At the ML-r²SCAN level, orthorhombic B1 Fe1 (space group #63) shows an equivalent Debye temperature for the first phonon frequency moment of 799 K.
According to ML-r2SCAN+U, tetragonal Ca4 N1 O11 Sn3 Ta1 (space group #139) has an equivalent Debye temperature for the first phonon frequency moment of 638 K.
At the ML-r²SCAN level, Mn3Ni5 (space group Cmmm) shows an equivalent Debye temperature for the first phonon frequency moment of 396 K.
According to ML-r²SCAN, TlCd(YO2)3 (space group R3) has an equivalent Debye temperature for the first phonon frequency moment of 507 K.
At the ML-r2SCAN+U level, rhombohedral Ag3 Ge1 Mg2 O9 Os1 (space group #160) shows an equivalent Debye temperature for the first phonon frequency moment of 653 K.
At the ML-r²SCAN level, hexagonal Cu1 Ga2 Mg3 Y3 (space group #189) shows an equivalent Debye temperature for the first phonon frequency moment of 304 K.
At the ML-r2SCAN+rVV10 level, triclinic As2 H4 O6 Sr1 (space group #2) shows an equivalent Debye temperature for the first phonon frequency moment of 1364 K.
According to ML-r²SCAN, monoclinic Hg2 O7 V2 (space group #15) has an equivalent Debye temperature for the first phonon frequency moment of 675 K.
At the ML-r²SCAN level, SrAlSiH (space group P3m1) shows an equivalent Debye temperature for the first phonon frequency moment of 809 K.
At the ML-r²SCAN level, orthorhombic F4 Li2 Zn1 (space group #65) shows an equivalent Debye temperature for the first phonon frequency moment of 550 K.
At the ML-r²SCAN level, cubic pyrochlore Ca2Nb2O7 shows an equivalent Debye temperature for the first phonon frequency moment of 646 K.
According to ML-r²SCAN, Sr3Ga3NbSi2O14 (space group P321) has an equivalent Debye temperature for the first phonon frequency moment of 759 K.
At the ML-r²SCAN level, SrCa3Si2 (space group Pmc21) shows an equivalent Debye temperature for the first phonon frequency moment of 309 K.
At the ML-r²SCAN level, tetragonal B2 N2 Ti1 (space group #127) shows an equivalent Debye temperature for the first phonon frequency moment of 1182 K.
At the ML-r²SCAN level, monoclinic F1 Np1 P1 S4 (space group #15) shows an equivalent Debye temperature for the first phonon frequency moment of 479 K.
At the ML-r²SCAN level, Mg2VPd9 (space group I-42d) shows an equivalent Debye temperature for the first phonon frequency moment of 300 K.
According to ML-r²SCAN, tetragonal Nb3 Si2 (space group #127) has an equivalent Debye temperature for the first phonon frequency moment of 478 K.
According to ML-r²SCAN, Rb2BO2(OH) (space group Pnma) has an equivalent Debye temperature for the first phonon frequency moment of 1082 K.
According to ML-r²SCAN, monoclinic O8 Sr1 Te2 (space group #12) has an equivalent Debye temperature for the first phonon frequency moment of 697 K.
At the ML-r²SCAN level, triclinic Ca2 Hg1 P6 (space group #2) shows an equivalent Debye temperature for the first phonon frequency moment of 436 K.
At the ML-r2SCAN+rVV10 level, rhombohedral Sb4 Si3 (space group #166) shows an equivalent Debye temperature for the first phonon frequency moment of 343 K.
At the ML-r2SCAN+rVV10 level, triclinic Ge6 H12 N6 O10 Zn1 (space group #2) shows an equivalent Debye temperature for the first phonon frequency moment of 1678 K.
At the ML-r²SCAN level, tetragonal Fe2 In9 K1 Ni2 Pd4 (space group #99) shows an equivalent Debye temperature for the first phonon frequency moment of 233 K.
According to ML-r2SCAN+rVV10, trigonal Bi2 Te3 (space group #163) has an equivalent Debye temperature for the first phonon frequency moment of 156 K.